ruthenium in aluminum at 500 K by ML-r2SCAN -> GB segregation free energy -0.48 eV
manganese in nickel at 500 K by ML-r2SCAN -> GB segregation free energy -0.22 eV
gold in ruthenium at 500 K by ML-r2SCAN -> GB segregation free energy -0.72 eV
Si in Ni at 600 K by ML-r2SCAN -> GB segregation free energy -0.40 eV
oxygen in iridium at 600 K by ML-r2SCAN -> GB segregation free energy -1.40 eV
antimony in silver at 550 K by ML-r2SCAN -> GB segregation free energy -0.17 eV
chlorine in tungsten at 550 K by ML-r2SCAN -> GB segregation free energy -2.81 eV
sulfur in cobalt at 400 K by ML-r2SCAN -> GB segregation free energy -1.11 eV